Al2O6PbSr (space group Cmcm), (110) facet / ML-r2SCAN meta-GGA / predicted surface gap 1.95 eV
BiGaO3 (space group Pnma) / ML-r2SCAN meta-GGA / electron-polaron binding energy Eb 107 meV
CuCd2InSe4 (space group Cm) / ML-r2SCAN meta-GGA / lowest bulk plasmon energy 10.5 eV
AlCaDy2 (space group P4/mmm) / ML-r2SCAN meta-GGA / LSPR quality factor −ε′/ε″ (λ = 633 nm) 0.35
Ba3NbO9Ti2 (space group P-42m), V_O^0 / ML-r2SCAN meta-GGA / net magnetic moment of the vacancy supercell relative to the pristine supercell 0.035 Bohr magnetons
ordered CdTe0.5Se0.5 (space group I-42d) / ML-r2SCAN+rVV10 and r2SCAN / maximum piezoelectric strain constant in shear 6.5 pC/N
Ag2GaIn3Mg3 (space group P-62m) / ML-r2SCAN meta-GGA / 550 nm reflectance 79.1 %
Ge2LaNi2ScSi2 (space group Amm2) / ML-r2SCAN meta-GGA / resistivity–mean free path product along the worst axis 20.5 ×10⁻¹⁶ Ω m²
BaTm3Zr4Au9 (space group Pmma) / ML-r2SCAN meta-GGA / DOS at EF 0.638 per eV per atom
Cu2Mg6Zn (space group P-3m1) / ML-r2SCAN meta-GGA / resistivity–mean free path product along the worst axis 13.0 ×10⁻¹⁶ Ω m²
AlBaH4I (space group C2/m) / ML-r2SCAN shifted to the HSE06 gap / predicted blueshift of the absorption onset from the bandgap 0.483 eV
La2O9Sc4 (space group P-3c1) / ML-r2SCAN meta-GGA / F_vib including zero-point energy at 100 K 59.0 meV per atom
amorphous 81.8Al2O3–18.2TeO2 (mol%) / ML-r2SCAN with HSE06's shift (remark: a learned potential made the glass; this method failed a lab check) / refractive index n at λ = 633 nm 1.751
F6Pd2Pt (space group C2/c) / ML-r2SCAN+rVV10 / stiffness matrix element C12 29 GPa
K2O10Si3Y2 (space group P2) / ML-r2SCAN meta-GGA / stiffness matrix element C11 147 GPa
AgNa3O2 (space group Pnma) / ML-HSE06 hybrid DFT / sub-gap reflectivity R 0.085